Neural-network predictions for known or invented materials (not first-principles results).

Compound, Functional, Interfacial energy [J/m2]
Hf2Cu on 4H-SiC(0001), ML-r²SCAN, 1.00